# A fitted model's guesses for known or invented materials (not calculations)

Q: What does ML-r²SCAN give for Sr3LaTa3O12 in No. 146 (at a temperature of 300 K)?
A: The monoisotopic lattice thermal conductivity is 2.3 W/mK.

Task: estimate the ML-r²SCAN result for RaSnN2 in No. 176.
Answer: isotope-pure κph at T = 300 K, averaged over directions (BTE, r2SCAN) 3.2 W/mK

Q: What does ML-r²SCAN+U give for ZnFeTi4O10 in No. 38 (at a temperature of 300 K)?
A: The monoisotopic lattice thermal conductivity is 6 W/mK.

Q: What does ML-r²SCAN+U give for DyScNi2O5 in No. 8 (at a temperature of 300 K)?
A: The monoisotopic lattice thermal conductivity is 6 W/mK.

Q: What does ML-r²SCAN give for CdGa10O16 in Cm (temperature: 300)?
A: The isotope-pure κph at T = 300 K, averaged over directions (BTE, r2SCAN) is 5 W/mK.

Q: What does ML-r²SCAN give for La2SeO6 in No. 150 (at a temperature of 300 K)?
A: The monoisotopic lattice thermal conductivity is 3.2 W/mK.

Task: estimate the ML-r²SCAN result for aluminum vanadate in No. 65 (temperature: 300).
Answer: isotope-pure κph at T = 300 K, averaged over directions (BTE, r2SCAN) 17 W/mK

Q: What does ML-r²SCAN+rVV10 give for ZnCdAg4Ge2Te2S6 in No. 31 (temperature: 300)?
A: The isotope-pure κph at T = 300 K, averaged over directions (BTE, r2SCAN) is 0.5 W/mK.

Task: estimate the ML-r²SCAN result for Al15Si8BiSe8 in No. 5 (at a temperature of 300 K).
Answer: monoisotopic lattice thermal conductivity 10 W/mK

Task: estimate the ML-r²SCAN+rVV10 result for LiGeS2 in No. 2.
Answer: isotope-pure κph at T = 300 K, averaged over directions (BTE, r2SCAN) 1.9 W/mK

Q: What does ML-r²SCAN give for H14C14SeSN2O6 in No. 2 (at a temperature of 300 K)?
A: The monoisotopic lattice thermal conductivity is 1.3 W/mK.

Task: estimate the ML-r²SCAN+rVV10 result for Cu2CdSnTe3Se in P1 (at 300 K).
Answer: monoisotopic lattice thermal conductivity 4 W/mK

Q: What does ML-r²SCAN+U give for LiNiNbO4 in No. 91 (at a temperature of 300 K)?
A: The monoisotopic lattice thermal conductivity is 8 W/mK.

Task: estimate the ML-r²SCAN result for LaGaO2Te in I4mm (temperature: 300).
Answer: isotope-pure κph at T = 300 K, averaged over directions (BTE, r2SCAN) 5 W/mK

Task: estimate the ML-r²SCAN+rVV10 result for GaS3 in P1.
Answer: isotope-pure κph at T = 300 K, averaged over directions (BTE, r2SCAN) 4 W/mK

Task: estimate the ML-r²SCAN result for Gd6TeO12 in No. 148 (at a temperature of 300 K).
Answer: monoisotopic lattice thermal conductivity 6 W/mK